Surrogate-model predictions

P42/nmc Nb4O5(100) on P-6m2 GaSe(0001) by ML-estimated r²SCAN+rVV10 (remark: this method failed a lab check: work of separation) → ideal work of separation 0.7 J/m^2
trigonal ZrTe$_2$(0001)/trigonal Li$_2$CeP$_2$(0001) stack by ML-estimated r²SCAN+rVV10 (remark: this method failed a lab check: work of separation) → ideal work of separation 0.5 J/m^2
orthorhombic Ca$_2$SiO$_4$(100)/rhombohedral RbHoSe$_2$(10-11) stack by ML-estimated r²SCAN+rVV10 → ideal work of separation 0.8 J/m^2
Pm-3m Ni3Si(110) on P63/mmc MoSe2(0001) by ML-estimated r²SCAN+rVV10 (remark: this method failed a lab check: work of separation) → ideal work of separation 1.7 J/m^2
cubic NbC(100)/tetragonal WSi$_2$(110) stack by ML-estimated r²SCAN+rVV10 → ideal work of separation 2.7 J/m^2
trigonal MgBr$_2$(0001)/tetragonal Pb$_2$ZrTiO$_6$(100) [perovskite (110)] stack by ML-estimated r²SCAN+rVV10 → ideal work of separation 0.3 J/m^2
tetragonal LuPO$_4$(110)/trirutile MgTa$_2$O$_6$(100) stack by ML-estimated r²SCAN+rVV10 → ideal work of separation 2 J/m^2
cubic GaAs(110)/half-Heusler YPtSb(110) stack by ML-estimated r²SCAN+rVV10 → ideal work of separation 1.2 J/m^2
cubic LaCd(100)/L12 Ni$_3$Si(100) stack by ML-estimated r²SCAN+rVV10 → ideal work of separation 3.7 J/m^2
CsCl-type SmRh(110)/cubic FeNi$_3$(111) stack by ML-estimated r²SCAN+rVV10 → ideal work of separation 3.3 J/m^2
rhombohedral Bi$_2$Te$_2$S(0001)/rhombohedral YI$_3$(0001) stack by ML-estimated r²SCAN+rVV10 → ideal work of separation 0.2 J/m^2
hexagonal MoN(10-11)/hexagonal V$_2$AlC(0001) stack by ML-estimated r²SCAN+rVV10 → ideal work of separation 4.9 J/m^2
tetragonal FeNi(101)/tetragonal Mn$_2$Au(001) stack by ML-estimated r²SCAN+rVV10 → ideal work of separation 3.6 J/m^2
P-6m2 MoP(10-10) on R-3m RbHoO2(10-11) by ML-estimated r²SCAN+rVV10 (remark: this method failed a lab check: work of separation) → ideal work of separation 0.5 J/m^2
Pm-3m TbMg(100) on P6/mmm LaZn5(10-10) by ML-estimated r²SCAN+rVV10 → ideal work of separation 2.5 J/m^2
C40 NbGe$_2$(0001)/hcp Os(10-10) stack by ML-estimated r²SCAN+rVV10 → ideal work of separation 4.9 J/m^2
CuAl2(110) deposited on K2PtCl4(100) by ML-estimated r²SCAN+rVV10 (remark: this method failed a lab check: work of separation) → ideal work of separation 0.4 J/m^2
tetragonal SrNb$_4$O$_6$(001)/tetragonal W$_2$B(211) stack by ML-estimated r²SCAN+rVV10 → ideal work of separation 1.8 J/m^2
fcc Ag(100)/tetragonal Cu$_2$S(101) stack by ML-estimated r²SCAN+rVV10 (remark: this method failed a lab check: work of separation) → ideal work of separation 1.3 J/m^2
rhombohedral MoB$_2$(10-14)/hexagonal MoN(10-11) stack by ML-estimated r²SCAN+rVV10 → ideal work of separation 3.8 J/m^2
cubic NbO(100)/SnSe(010) (Cmcm) stack by ML-estimated r²SCAN+rVV10 (remark: this method failed a lab check: work of separation) → ideal work of separation 1.6 J/m^2
CsCl-type NdCd(110)/rock-salt LiH(100) stack by ML-estimated r²SCAN+rVV10 (remark: this method failed a lab check: work of separation) → ideal work of separation 0.8 J/m^2
Im-3m Cr(111) on I4/mcm Ni2B(110) by ML-estimated r²SCAN+rVV10 → ideal work of separation 5.5 J/m^2
orthorhombic IrGe(101)/tetragonal Nb$_4$N$_5$(100) stack by ML-estimated r²SCAN+rVV10 → ideal work of separation 2.2 J/m^2
Fm-3m ZrN(100) on P63/mmc Mo2GaC(0001) by ML-estimated r²SCAN+rVV10 → ideal work of separation 3 J/m^2
cubic NiAl(110)/AlB2-type YbSi$_2$(10-11) stack by ML-estimated r²SCAN+rVV10 → ideal work of separation 2 J/m^2
Fm-3m SrSe(100) on Fddd BaAu2P4(001) by ML-estimated r²SCAN+rVV10 → ideal work of separation 0.5 J/m^2
P63/mmc AuSn(10-10) on Pm-3m ScRh3(100) by ML-estimated r²SCAN+rVV10 → ideal work of separation 2.8 J/m^2
orthorhombic Ru$_5$Si$_3$(010)/hexagonal GaN(10-10) stack by ML-estimated r²SCAN+rVV10 (remark: this method failed a lab check: work of separation) → ideal work of separation 2.5 J/m^2
I4/mmm SrGa4(101) on P-421c Pd4Se(100) by ML-estimated r²SCAN+rVV10 → ideal work of separation 3.5 J/m^2
bcc K(110)/rhombohedral BiAlO$_3$(11-20) stack by ML-estimated r²SCAN+rVV10 (remark: this method failed a lab check: work of separation) → ideal work of separation 1 J/m^2
M-LiTa$_3$O$_8$(110)/layered LiNbO$_2$(0001) stack by ML-estimated r²SCAN+rVV10 → ideal work of separation 0.8 J/m^2